Surrogate-model predictions for materials that may not exist (not calculations)

| crystal | method | remark | electron barrier [eV] |
|---|---|---|---|
| amorphous LaPO4 on 4H-SiC | ML-r2SCAN with hybrid band edges | a learned potential made the glass; this method failed a lab check | 2.7 |
| amorphous Be2Y2O5 on monolayer MoTe2 | ML-r2SCAN with hybrid band edges | a learned potential made the glass; this method failed a lab check | 3.1 |
| 3C-SiC–a-Si₀.₈In₀.₂O₁.₉ interface | ML-r2SCAN with hybrid band edges | a learned potential made the glass; this method failed a lab check | 1.8 |
| WSe₂ monolayer–a-AlLaO₃ interface | ML-r2SCAN with hybrid band edges | a learned potential made the glass; this method failed a lab check | 2.6 |
| amorphous Lu0.7Si0.3O1.65 on SiGe3 | ML-r2SCAN with hybrid band edges | a learned potential made the glass; this method failed a lab check | 2.8 |
| MoTe₂ monolayer–a-ZnO₀.₇₃N₀.₁₈ interface | ML-r2SCAN with hybrid band edges | a learned potential made the glass; this method failed a lab check | 0.0 |
| GaN–a-CaHfO₃ interface | ML-r2SCAN with hybrid band edges | a learned potential made the glass; this method failed a lab check | 1.8 |
| amorphous Al2Ba2O5 on Si | ML-r2SCAN with hybrid band edges | a learned potential made the glass; this method failed a lab check | 1.6 |
| GaN–a-Ta₂O₅ interface | ML-r2SCAN with hybrid band edges | a learned potential made the glass; this method failed a lab check | 1.3 |
| GaN–a-Al₀.₈Sn₀.₂O₁.₁₆N₀.₂₉ interface | ML-r2SCAN with hybrid band edges | a learned potential made the glass; this method failed a lab check | 0.5 |
| Ge–a-Tb₀.₉Mg₀.₁O₁.₄₅ interface | ML-r2SCAN with hybrid band edges | a learned potential made the glass; this method failed a lab check; 4f levels left out | 2.4 |
| MoS₂ monolayer–a-Zr₀.₈Be₀.₂O₁.₈ interface | ML-r2SCAN with hybrid band edges | a learned potential made the glass; this method failed a lab check | 2.0 |
| SiGe–a-Ta₀.₆Nd₀.₄O₂.₁ interface | ML-r2SCAN with hybrid band edges | a learned potential made the glass; this method failed a lab check; 4f levels left out | 1.6 |
| amorphous Ge2Al2O7 on 4H-SiC | ML-r2SCAN with hybrid band edges | a learned potential made the glass; this method failed a lab check | 0.3 |
| GaN–a-Zr₀.₈La₀.₂O₁.₉ interface | ML-r2SCAN with hybrid band edges | a learned potential made the glass; this method failed a lab check | 1.5 |
| GaN–a-Zn₀.₆Be₀.₄O₁.₂₉Si₀.₁₄ interface | ML-r2SCAN with hybrid band edges | a learned potential made the glass; this method failed a lab check | 1.0 |